The (10-1) surface of La2Mg3Sn2 [C2/m] was studied in ML-r²SCAN, where its vacuum work function equals 3.16 eV. A (01-15)-oriented surface of rhombohedral Be3In4S (beryllium indium sulfide) [R-3m] was studied in ML-r2SCAN+rVV10, where its vacuum work function equals 4.14 eV. Within ML-r²SCAN, a (110)-oriented surface of orthorhombic CePu2O4 (cerium plutonium oxide) [Ama2] is found to have a vacuum work function of 2.41 eV. Within ML-r²SCAN, a (112)-oriented surface of tetragonal Th3Pd intermetallic [I4/mmm] is found to have a vacuum work function of 3.35 eV. A (010)-oriented surface of orthorhombic Hf3Sc2Ag15 intermetallic [Pnma] was studied in ML-r²SCAN, where its vacuum work function equals 4.19 eV. Within ML-r²SCAN, the (001) surface of Ca2Zn4In5Ga4 [Pmm2] is found to have a vacuum work function of 3.95 eV. Within ML-r²SCAN, orthorhombic hafnium (111) [Fmmm] is found to have a vacuum work function of 4.19 eV. cubic BaSrRuNbO6 (100) [F-43m] was studied in ML-r²SCAN, where its vacuum work function equals 2.66 eV. A (210)-oriented surface of orthorhombic TaCoSi (tantalum cobalt silicide) [Pnma] was studied in ML-r²SCAN, where its vacuum work function equals 4.69 eV. Within ML-r2SCAN+rVV10, the (112) surface of Y4BSe2S [I-4m2] is found to have a vacuum work function of 2.84 eV. Within ML-r²SCAN, a (11-20)-oriented surface of rhombohedral Pt9Ga17Al intermetallic [R3m] is found to have a vacuum work function of 4.59 eV. A (100)-oriented surface of tetragonal Sc3Rh2Au2 intermetallic [I4/mmm] was studied in ML-r²SCAN, where its vacuum work function equals 3.78 eV. Within ML-r2SCAN+rVV10, monoclinic Tl2SnTeSe (011) [P21/m] is found to have a vacuum work function of 4.13 eV. monoclinic Zr2Al3Cr3Co2Pt7 (210) [Pm] was studied in ML-r²SCAN, where its vacuum work function equals 4.42 eV. A (101)-oriented surface of tetragonal Th2AlH4 (thorium aluminum hydride) [I4/mcm] was studied in ML-r²SCAN, where its vacuum work function equals 3.28 eV. Within ML-r2SCAN+rVV10, monoclinic TiTe4S2 (310) [C2/c] is found to have a vacuum work function of 4.98 eV. A (10-1)-oriented surface of monoclinic CaBi2 intermetallic [P21/m] was studied in ML-r²SCAN, where its vacuum work function equals 3.64 eV. A (101)-oriented surface of tetragonal Ag2TlZn intermetallic [P4/mmm] was studied in ML-r²SCAN, where its vacuum work function equals 4.08 eV. The (0001) surface of CsCo4BC4 [P63/mmc] was studied in ML-r²SCAN, where its vacuum work function equals 1.55 eV. Within ML-r²SCAN, the (11-20) surface of Fe4AlGe [P3m1] is found to have a vacuum work function of 4.61 eV. hexagonal lanthanum pentanickel (10-12) [P6/mmm] was studied in ML-r²SCAN, where its vacuum work function equals 3.68 eV. orthorhombic Nb2Re3B4O (110) [Pbcn] was studied in ML-r²SCAN, where its vacuum work function equals 4.52 eV. A (100)-oriented surface of tetragonal La2Au2Bi intermetallic [P4/mbm] was studied in ML-r²SCAN, where its vacuum work function equals 3.84 eV. Within ML-r²SCAN, the (10-1) surface of AgMn2S4 [P2/m] is found to have a vacuum work function of 5.55 eV.